* AuAsO2 (C2, monoclinic): ML-r2SCAN+rVV10 hole mass 0.8 mₑ
* Si2B3O7N (R32, rhombohedral): ML-r2SCAN+U (remark: without LO-TO splitting) ω_max(Γ) 1525 1/cm